Compound; Symmetry; System; Functional; Remark; Result
CaAgScS3; P21/m; substitutional tantalum on the calcium site, growth conditions giving the lowest defect formation energy; ML-r²SCAN with HSE06 band edges; further charges may be stable; formation energy (EF = Eg/2) 2.33 eV
MoO3·H2O; P-1; -; ML-DFT-r2SCAN; -; electron effective mass m* 5.1 m_e
SrZrO3/Ba0.5Sr0.5Hf0.25Sn0.75O3 heterojunction, pseudomorphic on La0.5Bi0.5ScO3(001); -; -; an ML model of a dielectric-dependent hybrid with spin–orbit coupling; this method failed a lab check; valence-band offset (SrZrO3 minus Ba0.5Sr0.5Hf0.25Sn0.75O3) 0.13 eV
CsBiAs3F13; P2; at 300 K; ML-DFT-r2SCAN; -; phonon thermal conductivity of the isotopically pure crystal 0.46 W m⁻¹ K⁻¹
ZnSeO3·H2O; P21/c; -; ML-r²SCAN+rVV10; -; electron effective mass m* 2.43 m_e
film of a-Hf0.8Er0.2O1.9 on monolayer MoS2; -; -; ML-r²SCAN with hybrid band edges; "a learned potential made the glass; this method failed a lab check; 4f levels left out"; conduction-band offset (Hf0.8Er0.2O1.9 minus MoS2) 2.62 eV
TiW2Re; Immm; Ti/W site exchange, charge: 0; ML-DFT-r2SCAN; -; defect formation energy E_form of a closely spaced antisite pair 0.02 eV
zirconium; P63/mmc; dilute limit of Ag doping; ML-DFT-r2SCAN; -; E_sol relative to the pure solute element 0.29 eV
Ir(100) contact to monolayer α-In2Se3 (tetrahedral In down); -; -; ML-r²SCAN+rVV10; -; Wad (unrelaxed) 2.89 J/m^2
Cs2KBa2W2O8(AsO4); P-1; -; ML-r²SCAN0; -; static dielectric constant ε0 7.2
InTiWN2; Cmcm; -; ML-DFT-r2SCAN; -; average linear thermal expansivity at T = 300 K 8.0 ppm/°C
SrHfO3/BiSc0.25Lu0.75O3 heterojunction, pseudomorphic on YAlO3(001); -; -; an ML model of a dielectric-dependent hybrid with spin–orbit coupling; this method failed a lab check; valence-band offset (SrHfO3 minus BiSc0.25Lu0.75O3) -1.44 eV
Dy13As2S8; P4/nmm; -; ML-DFT-r2SCAN; -; shear modulus 48.5 GPa
Fe3Rh2; P4/mmm; -; ML-r²SCAN, quasi-harmonic to first order; -; direction-averaged linear expansion coefficient αL(300 K) computed with the r2SCAN functional 9.7 ppm/°C
Zn2Au2O3; I41/amd; -; ML-DFT-r2SCAN; -; ion-clamped dielectric constant 6.74
Rb3Fe2MoO9; P63mc; -; ML-r²SCAN+U and HSE06; -; ion-clamped dielectric constant 4.81